Machine-learning estimates for known or invented materials:

[ML-r2SCAN] Rh₂Hg₃CuLuGd₂ (space group P3m1): spin polarisation of current = -2 %
[ML-r2SCAN] GaCrIr2B2 (space group P-62m): spin polarisation of current = 3 %
[ML-r2SCAN] MoNi₂₀Ga₆Mg₂ (space group Cmmm): spin polarisation of current = 19 %
[ML-r2SCAN] MoGa₂Tc₆ (space group P2₁/c): spin polarisation of current = 3 %
[ML-r2SCAN] GaCu₄Ni (space group C2/m): spin polarisation of current = 26 %
[ML-r2SCAN] Sc9MgNi2 (space group P4/mmm): spin polarisation of current = 3 %
[ML-r2SCAN+rVV10] Cu₈Zn₃LaCs (space group Pm3̄m): spin polarisation of current = 3 %
[ML-r2SCAN] CoPd₃La₂ (space group R3̄m): spin polarisation of current = 3 %
[ML-r2SCAN] MnNbAs₂ (space group Pnnm): spin polarisation of current = 2 %
[ML-r2SCAN] Rh₂Ir₅Ni₃Zn₁₀ (space group Cm): spin polarisation of current = 23 %
[ML-r2SCAN] ordered As₁.₈P₁.₂IrRh₅ (space group Amm2): spin polarisation of current = 8 %
[ML-r2SCAN] Ba2TaFe2Ag (space group P63/mmc): spin polarisation of current = 16 %
[ML-r2SCAN] Pd₆Fe₁₉In₆ (space group Pm): spin polarisation of current = 77 %
[ML-r2SCAN] Ru₄₉Ni₅Co₄ (space group Cm): spin polarisation of current = -4 %
[ML-r2SCAN] IrRu₂V (space group Amm2): spin polarisation of current = 4 %
[ML-r2SCAN+U] MnAg₆F₁₂ (space group R3̄): spin polarisation of current = 100 %
[ML-r2SCAN+U] Ni₄GaO₆ (space group Cmcm): spin polarisation of current = 100 %
[ML-r2SCAN] Cr₃Be₈Mn₉Zr₄ (space group P6/mmm): spin polarisation of current = 11 %
[ML-r2SCAN] Ni2Pd3Pt (space group C2/m): spin polarisation of current = 33 %
[ML-r2SCAN] Hf₂TiNi₈ (space group C2/m): spin polarisation of current = 7 %
[ML-r2SCAN] Sc8Nb2CuAs (space group Pnma): spin polarisation of current = 2 %
[ML-r2SCAN] VSn₅O₃ (space group P2₁): spin polarisation of current = -15 %
[ML-r2SCAN] Pd₂Au₅V₃ (space group P4/mbm): spin polarisation of current = -2 %
[ML-r2SCAN] W₃Fe₁₄AlSc₄Y₂ (space group Pnma): spin polarisation of current = 21 %
[ML-r2SCAN+U] Cu₁₆Bi₇SeO₃₂ (space group C2): spin polarisation of current = 75 %
[ML-r2SCAN] Ga₃Co₅Ge₂Pd₃₀ (space group P1): spin polarisation of current = 47 %
[ML-r2SCAN] Cu3MoO3 (space group Pmmn): spin polarisation of current = -2 %
[ML-r2SCAN+rVV10] Mn₃TeSe₈ (space group R3̄m): spin polarisation of current = 73 %
[ML-r2SCAN] V₃Ti₂TaB₁₂ (space group P6̄2m): spin polarisation of current = -13 %
[ML-r2SCAN] IrGeS₃ (space group Pnma): spin polarisation of current = -2 %
[ML-r2SCAN] Co₄FeHf (space group R3̄m): spin polarisation of current = 51 %
[ML-r2SCAN] Co₁₃Cu₄Y₂ (space group R3m): spin polarisation of current = 75 %